Machine-learning estimates, not calculations

When the Bi_C-Re_C pair in 3C-SiC is calculated with ML-predicted HSE06, the binding energy (positive if they attract) (Bi_C(+1) + Re_C(+3) → Bi_C–Re_C(+4)) is -0.97 eV.